Surrogate-model predictions

According to ML-predicted r2SCAN+rVV10, Pnma Ru2Si (001) grown on C2/c CaGa4O7 (110) (remark: this method failed a lab check: work of separation) has a work of separation of 1.95 J/m^2.
At the ML-predicted r2SCAN+rVV10 level, P-4m2 AlGaAs2(100) [zincblende (110)] on I-42d ZnSnAs2(110) shows a work of separation of 1.75 J/m^2.
According to ML-predicted r2SCAN+rVV10, P-6m2 WN (0001) grown on R-3m TlBiS2 (0001) (remark: this method failed a lab check: work of separation) has a work of separation of 1.12 J/m^2.
At the ML-predicted r2SCAN+rVV10 level, Cmcm ZrSi (001) grown on Cc Cu2SiS3 (010) (remark: this method failed a lab check: work of separation) shows a work of separation of 1.88 J/m^2.
According to ML-predicted r2SCAN+rVV10, Pm-3m HoRh (100) grown on I4/mmm Sr4As2O (001) (remark: this method failed a lab check: work of separation) has a work of separation of 1.82 J/m^2.
According to ML-predicted r2SCAN+rVV10, R-3 MgPdF6 (0001) grown on Pnnm FeP2 (010) has a work of separation of 3.34 J/m^2.
At the ML-predicted r2SCAN+rVV10 level, Fm-3m Pt (100) grown on Pnma TaVO5 (100) (remark: this method failed a lab check: work of separation) shows a work of separation of 0.57 J/m^2.
According to ML-predicted r2SCAN+rVV10, R-3m CuCrO2 (1-102) grown on I-42d AgAlSe2 (101) has a work of separation of 1.29 J/m^2.
At the ML-predicted r2SCAN+rVV10 level, Pm-3m Pd3Sn (111) grown on R-3m Cs2O (0001) (remark: this method failed a lab check: work of separation) shows a work of separation of 0.66 J/m^2.
At the ML-predicted r2SCAN+rVV10 level, Pmc2_1 AlGaN2 (100) [wurtzite (11-20)] grown on P3_121 GeO2 (10-10) shows a work of separation of 3.28 J/m^2.
According to ML-predicted r2SCAN+rVV10, Fm-3m Rh (111) grown on I4/mcm Ni2B (110) has a work of separation of 4.44 J/m^2.
According to ML-predicted r2SCAN+rVV10, Pm-3m NiAl(110) on R-3m GaGeTe(0001) (remark: this method failed a lab check: work of separation) has a work of separation of 0.37 J/m^2.
According to ML-predicted r2SCAN+rVV10, P6_3/mmc TaS2 (0001) grown on Pm-3m SrTiO3 (100) (remark: this method failed a lab check: work of separation) has a work of separation of 0.65 J/m^2.
At the ML-predicted r2SCAN+rVV10 level, Fm-3m NbC(100) on I4/m XeIF7(001) (remark: this method failed a lab check: work of separation) shows a work of separation of 0.62 J/m^2.
At the ML-predicted r2SCAN+rVV10 level, Pnnm Zr2Se (100) grown on Fm-3m Co2FeGa (111) shows a work of separation of 3.04 J/m^2.
At the ML-predicted r2SCAN+rVV10 level, C2/m Ni3Sn4 (001) grown on R-3m AgScO2 (01-12) (remark: this method failed a lab check: work of separation) shows a work of separation of 1 J/m^2.
According to ML-predicted r2SCAN+rVV10, R-3m LiPb (11-20) grown on Pm-3m YZn (110) has a work of separation of 1.75 J/m^2.
At the ML-predicted r2SCAN+rVV10 level, Pb (001) on top of IrSi (011) (remark: this method has passed no lab check, and failed one on pairs that react) shows a work of separation of 1.5 J/m^2.
According to ML-predicted r2SCAN+rVV10, Fm-3m Ac (111) grown on Fddd TiSi2 (001) has a work of separation of 2.28 J/m^2.
At the ML-predicted r2SCAN+rVV10 level, I4/mmm Tb2O2Te(101) on P63/mmc TlInS2(0001) shows a work of separation of 0.63 J/m^2.
At the ML-predicted r2SCAN+rVV10 level, C2/m Sc2Si2O7 (110) grown on P6_3/mmc GaSe (0001) shows a work of separation of 0.31 J/m^2.
According to ML-predicted r2SCAN+rVV10, Pm-3m LaCd(111) on I41/amd YSi2(001) has a work of separation of 2.06 J/m^2.
According to ML-predicted r2SCAN+rVV10, P2_12_12 Pd7Se4 (010) grown on I4/mmm NbGa3 (001) has a work of separation of 2.5 J/m^2.
According to ML-predicted r2SCAN+rVV10, Os (0001) on top of MgWO4 (010) (remark: this method failed a lab check: a work of adhesion's change between two substrates) has a work of separation of 1.03 J/m^2.
At the ML-predicted r2SCAN+rVV10 level, P6_3/mmc AuSn (10-10) grown on Pnma GeS (100) (remark: this method failed a lab check: work of separation) shows a work of separation of 0.48 J/m^2.
At the ML-predicted r2SCAN+rVV10 level, Al3Sc (111) on top of Ta-terminated TaB2 (0001) (remark: this method has passed no lab check, and failed one on pairs that react) shows a work of separation of 3.98 J/m^2.
According to ML-predicted r2SCAN+rVV10, P6_3/mmc Hf (10-10) grown on I4/mmm SrGa4 (103) has a work of separation of 2.55 J/m^2.
According to ML-predicted r2SCAN+rVV10, P4_2/mnm V8N (100) grown on P4_2/mnm GeO2 (100) (remark: this method failed a lab check: work of separation) has a work of separation of 5.12 J/m^2.
At the ML-predicted r2SCAN+rVV10 level, P2_1/c MoO2 (10-1) grown on Fm-3m DyH2 (111) shows a work of separation of 2.89 J/m^2.
According to ML-predicted r2SCAN+rVV10, I4_1md NbP (103) grown on P-62m TaN (10-10) has a work of separation of 3.08 J/m^2.
According to ML-predicted r2SCAN+rVV10, Al (111) on top of TaSi2 (10−11) (remark: this method has passed no lab check, and failed one on pairs that react) has a work of separation of 2.55 J/m^2.
According to ML-predicted r2SCAN+rVV10, Zr(0001) on Ti-ended Ti5Si3(10−11) (Mn5Si3 structure) (remark: this method has passed no lab check, and failed one on pairs that react) has a work of separation of 3.65 J/m^2.